Machine-learning estimates.

Pb(111) on Sr-ended SrSnO3(010) (orthorhombic perovskite structure)
functional: ML-r2SCAN+rVV10
remark: this method failed a lab check
interfacial cleavage energy: 0.52 J/m^2

Os (0001) on top of MoB (112)
functional: ML-r2SCAN+rVV10
remark: this method failed a lab check
interfacial cleavage energy: 5.06 J/m^2

V(110) on Pt2Si(101) (ThH2 structure)
functional: ML-r2SCAN+rVV10
remark: this method failed a lab check
interfacial cleavage energy: 4.20 J/m^2

Sb (0001) on top of TiN (110)
functional: ML-r2SCAN+rVV10
remark: this method failed a lab check
interfacial cleavage energy: 1.30 J/m^2

Rh (001) on top of ReB2 (10−10)
functional: ML-r2SCAN+rVV10
remark: this method failed a lab check
interfacial cleavage energy: 5.51 J/m^2

Nb (110) on top of YB6 (111)
functional: ML-r2SCAN+rVV10
remark: this method failed a lab check
interfacial cleavage energy: 3.39 J/m^2

Au (111) on top of WB (112)
functional: ML-r2SCAN+rVV10
remark: this method failed a lab check
interfacial cleavage energy: 2.57 J/m^2

CuPd (110) on top of Ta-ended Ta2B (001)
functional: ML-r2SCAN+rVV10
remark: this method failed a lab check
interfacial cleavage energy: 4.78 J/m^2

Ru (0001) on top of Mo2C (101)
functional: ML-r2SCAN+rVV10
remark: this method failed a lab check
interfacial cleavage energy: 4.55 J/m^2

Cu (111) on top of Pd2Si (11−21)
functional: ML-r2SCAN+rVV10
remark: this method failed a lab check
interfacial cleavage energy: 3.06 J/m^2

Pt (111) on top of NbC (110)
functional: ML-r2SCAN+rVV10
remark: this method failed a lab check
interfacial cleavage energy: 4.55 J/m^2

Bi (0001) on top of CaF2 (110)
functional: ML-r2SCAN+rVV10
remark: this method failed a lab check
interfacial cleavage energy: 0.24 J/m^2